Task: estimate the ML-r²SCAN result for a (10-11) slab of YTbB4 (space group P6/mmm, #191).
Answer: work function 2.96 eV

Q: What does ML-r²SCAN give for non-crystalline Si0.71Al0.29O1.067N0.525 (remark: a learned potential made the glass)?
A: The predicted gap with tail states is 3.74 eV.

Task: estimate the ML-r²SCAN+rVV10 result for amorphous Ga77H18C5 at 2.216 g/cm³ (remark: a learned potential made the glass).
Answer: Young's modulus 89 GPa

Task: estimate the ML-r²SCAN result for C8H8ClN3S (space group P-1, #2).
Answer: formation energy -0.03 eV/atom